# Learned estimates of DFT results for materials that may not exist

ML-r²SCAN+rVV10 run on ZrB12(111) [Fm-3m]/LiNbO2(0001) [P63/mmc] (remark: this method failed a lab check) finished: ideal work of separation = 1.2 J/m²
ML-r²SCAN+rVV10 run on Ba2SnO4(001) [I4/mmm]/SnS2(0001) [P-3m1] (remark: this method failed a lab check) finished: ideal work of separation = 0.4 J/m²